Machine-learning estimates (not calculations):

ML-r²SCAN+rVV10 predicts that tetragonal Se12H8CdS4O2 (I-4c2) has a shear modulus of elasticity of 6 GPa.

ML-HSE06 gives C2In8N2 (P21/c) an estimated band gap Eg of 0.0 eV.

ML-r²SCAN+rVV10 predicts that the (112) facet of tetragonal CaPr2S4 (I-42d) has a surface formation energy of 0.9 J/m^2.

an ML model of a dielectric-dependent hybrid + spin-orbit coupling predicts that a SrZrO3/NaSbO3 heterostructure on a (001) KSbO3 substrate (remark: this method failed a lab check) has a VBM of the first layer relative to the second layer of 0.3 eV.

ML-r²SCAN+rVV10 gives the (112) facet of tetragonal YbTiBr (P4/nmm) a surface formation energy of 0.9 J/m^2.

ML-r2SCAN predicts that the Ru/4H-SiC(000-1) interface has a specific interfacial energy of 1.3 J/m^2.

ML-HSE06 predicts that LaV3O9 (P1) has an optical permittivity ε_opt of 3.9.

ML-r²SCAN+rVV10 gives P41212 TeO2(100) on P4/nmm BiOF(001) (remark: this method failed a lab check) a work per unit area to separate the interface into two free surfaces of 0.3 J/m^2.